# Estimates from a network trained on simulations for known or invented materials

compound & space group & theory & hole density-of-states effective mass [m_0] \\
\hline
PtHfO4 & Pmn21 & ML-r2SCAN & 3.65 \\